Estimates, from a fitted model

ML-estimated highest Raman-active frequency [wavenumbers]:
CuFeP2Se6 [C2/m] 480
K2CuCd 190
HoNa3Cs3Br9 200
Rb3Sb2Cl9 310
ZnNaS2O8 1300
NbOP 600
Cs2Ni0.97Mg0.03MnC6N6 2000
La2MnNi0.92Ba0.08O6Pb0.1 660
SnGaI7 220
Mg3H2Mo2O10 [P43212, no. 96] 1800
BiLi3H8O7 2800
CsYSe2 190
La2Mn0.85Ba0.15NiPb0.1O6 660
Se2Br 270
MnKCs2O6N6 1700
NCuC2 2400
NiSb2S4 350
Ba0.4Sr0.6SnO3 [Pm-3m, no. 221] 750
MgBa2SeO6 [Fm-3m, no. 225] 720
Co3Sn2Se2 [R-3m] 300
Bi(LaO2)3 570
CdSe0.03Te0.97 160
Li2Mg(WO4)2 [P-1] 910
AsPb3O5F [P21/c, no. 14] 820